None of the values below was calculated or measured; each is a machine-learned estimate of what the named method would yield. Some random noise has been added.

Note on the Ta_i defect at the ErS (relaxed from COD 1527342)/Si (111) interface (remark: an idealized interface): segregation energy per dopant atom with estimated r2SCAN is -2.35 eV.
Property: binding energy (positive if they attract) (between neutral defects); system: Zn on Si's site next to interstitial Ag in zinc-blende SiGe (F-43m, an ordered alloy); estimated HSE06 value: 1.94 eV.
Our estimated r2SCAN estimate of the segregation energy per dopant atom for Li on Si (111) with one B atom in place of a host Si atom at the interface (remark: an idealized interface) is -0.5 eV.
Estimated solute segregation energy (energy with the dopant at its preferred interface site less that with it in the semiconductor) for a single Be atom replacing Si in the interfacial region of PdAs2 (relaxed from COD 9012346)/Si (100) (remark: an idealized interface) (estimated r2SCAN): -1.9 eV.
Based on estimated HSE06, the pairing energy (neutral pair from neutral constituents, > 0 is attractive) for P on Zr's site next to interstitial Sc in HfZrO4 (Pc, an ordered alloy) is estimated at 3.8 eV.
We consider the N interstitial at the plane of contact between Ca and Si (111) (remark: an idealized interface), for which the estimated r2SCAN segregation energy (final minus initial energy as the dopant leaves the semiconductor interior for the best interface site) is -2.4 eV.
Estimated r2SCAN work of adhesion (energy per area to part the interface into relaxed surfaces, leaving the impurity where the energy is lower) for Ag (111)/TiN (110) (rock salt type) with 0.55 ML of N between film and substrate (remark: not checked against measurements): about 0.9 J/m2.
As for a vacancy with one Zn and three C on neighbouring lattice sites in diamond cubic Si (Fd-3m), the total association energy (energy released when the vacancy and all dopants come together, all species neutral) with estimated HSE06 comes out at 3.3 eV.
Estimated r2SCAN puts the work of adhesion (energy per area to part the interface into relaxed surfaces, leaving the impurity where the energy is lower) for Pd (111) on SrSnO3 (001) (orthorhombic perovskite type) with O at 6.5 atoms per nm² between them (remark: not checked against measurements) at 0.69 J/m2.
Applied to Mo (110) on W2C (111) (ζ-Fe2N type) with H at a coverage of 0.43 ML trapped beneath the film (remark: this method has passed no lab check, and failed one on pairs that react), estimated r²SCAN+rVV10 gives the impurity-modified work of separation as 3.7 J/m2.
The estimated HSE06 prediction for the Eb (positive means attraction) for neutral pair from neutral constituents of B_i-Mg_Si in silicon-I is 3.7 eV.
Method: estimated r2SCAN; property: relaxed work of adhesion; structure: the CuAu (101)/WO3 (001) (monoclinic tungsten trioxide type) interface after the addition of F at a coverage of 0.81 ML (remark: not checked against measurements); value: 0.30 J/m2.
Estimated r2SCAN segregation energy (dopant energy at the best interface site minus that inside the semiconductor) for interstitial Cl at an interface site in the GdSi2 (ThSi2 type)/Si (100) stack (remark: an idealized interface): about -5.78 eV.
Applied to Nb (110) in contact with TiAl-terminated Ti3AlN (111) (antiperovskite type) across an interface containing Mg impurities at 8.0e14 cm⁻² (remark: not checked against measurements), estimated r2SCAN gives the work of adhesion (energy per area to part the interface into relaxed surfaces, leaving the impurity where the energy is lower) as about 2.12 J/m2.
For Na_In–Wᵢ in cubic indium(III) oxide, we find the estimated HSE06 binding energy (neutral pair from neutral constituents, energy released on pairing) to be 6.0 eV.
